monoclinic Ba7Eu7In2Ru7O29 (P2_1/m, #11) by ML-DFT (r2SCAN) => modulus of rigidity 60 GPa
rhombohedral TiNi4Be8 (R-3m, #166) by ML-DFT (r2SCAN) => modulus of rigidity 113 GPa
LiNi9O10 (P-1) by ML-DFT (r2SCAN) => modulus of rigidity 98 GPa
rhombohedral Sr4Au7 (R-3m, #166) by ML-r²SCAN+rVV10 => modulus of rigidity 18.8 GPa
MnFeMo2 (Ama2) by ML-DFT (r2SCAN) => modulus of rigidity 87 GPa
tetragonal NdBi3 (I4/mmm, #139) by ML-r²SCAN+rVV10 => modulus of rigidity 13.2 GPa
monoclinic Mn2Au8In (C2/m, #12) by ML-DFT (r2SCAN) => modulus of rigidity 27.0 GPa
monoclinic Sr4Y2TeWO12 (P2_1/c, #14) by ML-r²SCAN+U => modulus of rigidity 67 GPa